These calculated values have been blurred a little, so none is exact.

Approximate r2SCAN puts the migration energy barrier along the [0 1 0] direction for interstitial Ti (Ti(i)) diffusion in YF3 (Pnma, No. 62, orthorhombic, charge state +2, unpaired electrons: 2) at about 1.2 eV.
The approximate r2SCAN functional places the Em in the (0 0 1) plane for interstitial vanadium diffusion in ZnO (P6_3mc, No. 186, wurtzite, charge state +2, unpaired electrons: 3) (remark: In r2SCAN a form with the displaced host atom further from the guest, or the host further rearranged, lies up to 0.2 eV below the lowest compact form; At the lowest form or the saddle a carrier is only weakly bound, and spreads over much of the supercell) at about 1.65 eV.
The approximate r2SCAN functional places the lowest energy found relative to the nearest-neighbour configuration for defects 3.47 Å apart in charge state -2 for Al on Si's site next to C on N's site in Si2N2O (Cmc21) at about -0.89 eV.
With approximate r2SCAN+rVV10 with HSE06 band edges, the conduction band offset ΔEc (positive if lower in the bottom layer) for GaGeTe/GaS bilayer is -0.40 eV.
If you need the trap level Et − Ev (+/-) for a F dopant on an O site complexed with interstitial O in HfO2 (Pca2_1, No. 29) (remark: the host may rearrange around F_O–O_i(+1); F_O–O_i(-1) has rearranged away from the named sites), approximate r2SCAN gives about 0.4 eV.
